## glassy SiCaMgOxNy (Si:Ca:Mg = 51:31:18, O:N = 53:47)
ML-r2SCAN with HSE06's shift results
remark: a learned potential made the glass; this method failed a lab check
predicted Tauc gap: 4.7 eV

## amorphous Al42W29Hf19Ge10 oxide
ML-r2SCAN with HSE06's shift results
remark: a learned potential made the glass; this method failed a lab check
predicted Tauc gap: 4.3 eV

## glassy Si0.4La0.39Zr0.21O1.805
ML-r2SCAN with HSE06's shift results
remark: a learned potential made the glass; this method failed a lab check
predicted Tauc gap: 5.7 eV

## glassy B0.81Si0.19O1.595
ML-r2SCAN with HSE06's shift results
remark: a learned potential made the glass; this method failed a lab check
predicted Tauc gap: 8.0 eV

## glassy Ca0.35Sb0.2Te0.18Se0.27
ML-r2SCAN with HSE06's shift results
remark: a learned potential made the glass; this method failed a lab check
predicted Tauc gap: 1.5 eV

## amorphous Te88Pb12 oxide
ML-r2SCAN with HSE06's shift results
remark: a learned potential made the glass; this method failed a lab check
predicted Tauc gap: 3.6 eV

## glassy Ta0.69Sc0.16La0.15O2.19
ML-r2SCAN with HSE06's shift results
remark: a learned potential made the glass; this method failed a lab check
predicted Tauc gap: 4.8 eV

## glassy La0.66Zn0.14S0.2
ML-r2SCAN with HSE06's shift results
remark: a learned potential made the glass; this method failed a lab check
predicted Tauc gap: 2.4 eV

## amorphous Ta65Te15S20
ML-r2SCAN with HSE06's shift results
remark: a learned potential made the glass; this method failed a lab check
predicted Tauc gap: 2.5 eV

## glassy Te0.55Ca0.45O1.55
ML-r2SCAN with HSE06's shift results
remark: a learned potential made the glass; this method failed a lab check
predicted Tauc gap: 3.8 eV

## glassy SiAlBOxNy (Si:Al:B = 54:26:20, O:N = 53:47)
ML-r2SCAN with HSE06's shift results
remark: a learned potential made the glass; this method failed a lab check
predicted Tauc gap: 5.2 eV

## glassy Si0.41Al0.32Hf0.27O1.84
ML-r2SCAN with HSE06's shift results
remark: a learned potential made the glass; this method failed a lab check
predicted Tauc gap: 6.1 eV

## glassy Bi0.85Nb0.15O1.65
ML-r2SCAN with HSE06's shift results
remark: a learned potential made the glass; this method failed a lab check
predicted Tauc gap: 3.2 eV

## glassy La0.47Si0.29Al0.24O1.645
ML-r2SCAN with HSE06's shift results
remark: a learned potential made the glass; this method failed a lab check
predicted Tauc gap: 6.1 eV

## glassy Ta0.96Ti0.04O2.48
ML-r2SCAN with HSE06's shift results
remark: a learned potential made the glass; this method failed a lab check
predicted Tauc gap: 4.6 eV

## amorphous Ge56Sb13Se15S16
ML-r2SCAN with HSE06's shift results
remark: a learned potential made the glass; this method failed a lab check
predicted Tauc gap: 0.5 eV

## glassy AlPBaOxNy (Al:P:Ba = 48:28:24, O:N = 91:9)
ML-r2SCAN with HSE06's shift results
remark: a learned potential made the glass; this method failed a lab check
predicted Tauc gap: 5.6 eV

## glassy Al0.85Te0.11Ta0.04O1.595
ML-r2SCAN with HSE06's shift results
remark: a learned potential made the glass; this method failed a lab check
predicted Tauc gap: 4.7 eV

## glassy Zr0.8Y0.2O1.9
ML-r2SCAN with HSE06's shift results
remark: a learned potential made the glass; this method failed a lab check
predicted Tauc gap: 5.1 eV

## amorphous Si73Zn16B11 oxide
ML-r2SCAN with HSE06's shift results
remark: a learned potential made the glass; this method failed a lab check
predicted Tauc gap: 5.5 eV

## glassy Nb0.09Te0.26Se0.65
ML-r2SCAN with HSE06's shift results
remark: a learned potential made the glass; this method failed a lab check
predicted Tauc gap: 0.9 eV

## glassy As0.11Te0.46Se0.05S0.38
ML-r2SCAN with HSE06's shift results
remark: a learned potential made the glass; this method failed a lab check
predicted Tauc gap: 0.8 eV

## glassy P0.42Si0.33Hf0.13Ti0.12O2.21
ML-r2SCAN with HSE06's shift results
remark: a learned potential made the glass; this method failed a lab check
predicted Tauc gap: 4.5 eV

## glassy Nb0.67Ti0.15Hf0.11Zr0.07O2.335
ML-r2SCAN with HSE06's shift results
remark: a learned potential made the glass; this method failed a lab check
predicted Tauc gap: 4.2 eV

## glassy SiYBOxNy (Si:Y:B = 58:32:10, O:N = 62:38)
ML-r2SCAN with HSE06's shift results
remark: a learned potential made the glass; this method failed a lab check
predicted Tauc gap: 4.8 eV

## glassy Ge0.3Sb0.35Te0.31Se0.04
ML-r2SCAN with HSE06's shift results
remark: a learned potential made the glass; this method failed a lab check
predicted Tauc gap: 0.3 eV

## amorphous Hf51Zr26Si23 oxynitride with 47% N
ML-r2SCAN with HSE06's shift results
remark: a learned potential made the glass; this method failed a lab check
predicted Tauc gap: 3.4 eV

## amorphous Sb16S54Ga30
ML-r2SCAN with HSE06's shift results
remark: a learned potential made the glass; this method failed a lab check
predicted Tauc gap: 1.8 eV

## glassy Hf0.87P0.09La0.04O2.025
ML-r2SCAN with HSE06's shift results
remark: a learned potential made the glass; this method failed a lab check
predicted Tauc gap: 5.6 eV

## glassy Sb0.4Te0.32Se0.28
ML-r2SCAN with HSE06's shift results
remark: a learned potential made the glass; this method failed a lab check
predicted Tauc gap: 0.9 eV

## glassy Ge0.22As0.12Te0.51Se0.15
ML-r2SCAN with HSE06's shift results
remark: a learned potential made the glass; this method failed a lab check
predicted Tauc gap: 0.8 eV

## glassy Ti0.81Nb0.19O2.095
ML-r2SCAN with HSE06's shift results
remark: a learned potential made the glass; this method failed a lab check
predicted Tauc gap: 4.0 eV